Crystal & Method & Electron barrier height [eV] \\
\hline
interface between In (101) and SrMoO$_{4}$ (001) & ML-r2SCAN+rVV10 with HSE06 band edges & 0.75 \\
Sn(100) on BaO(001) (rock salt structure) & ML-r2SCAN+rVV10 with HSE06 band edges & 0.98 \\
interface between Fe (110) and CaWO$_{4}$ (112) & ML-r2SCAN+rVV10 with HSE06 band edges & 1.21 \\
TiN(001) on WO3(010) (monoclinic tungsten trioxide structure) & ML-r2SCAN+rVV10 with HSE06 band edges & -0.10 \\
interface between In (101) and TeO$_{2}$ (100) & ML-r2SCAN+rVV10 with HSE06 band edges & 1.61 \\
interface between CuPd (110) and CeO$_{2}$ (111) & ML-r2SCAN+rVV10 with HSE06 band edges & 0.86 \\
interface between Ru (0001) and LaAlO$_{3}$ (11$\bar{2}$0) & ML-r2SCAN+rVV10 with HSE06 band edges & 1.77 \\
interface between Sn (100) and MgO (001) & ML-r2SCAN+rVV10 with HSE06 band edges & 3.94 \\